Estimates from a network trained on simulations for possibly hypothetical materials (not calculations).

Q: What does ML-r2SCAN with HSE06 band edges give for a Si-on-Mg antisite defect (Si_Mg) in rhombohedral Mg5SiAs2 in No. 166 (remark: further charges may be stable)?
A: The acceptor level (-/0) above Ev is 1.00 eV.

Q: What does ML-r2SCAN and r2SCAN+rVV10 give for orthorhombic K2FrInAs2 in No. 72?
A: The static relative permittivity is 13.1.

Q: What does ML-DFT-r2SCAN give for orthorhombic In4AuGa3 in No. 25?
A: The incompressibility is 55 GPa.

Task: estimate the ML-DFT-r2SCAN result for rhombohedral Rb2TlAl3F12 in No. 166.
Answer: effective hole mass 10.8 m_e

Task: estimate the ML-DFT-r2SCAN result for Zr2GeRh4As4 in Pm.
Answer: plasma frequency ωp 2.50 eV

Task: estimate the ML-r2SCAN+rVV10 result for K6MnS4 in P3121.
Answer: shear modulus 11.8 GPa

Task: estimate the ML-r2SCAN+rVV10 result for trigonal RuU2O8 (0001) in No. 164 (from the bulk band edges).
Answer: IP 7.20 eV

Q: What does ML-DFT-r2SCAN give for tetragonal Mg6PdTe in No. 123?
A: The plasma frequency ωp is 5.19 eV.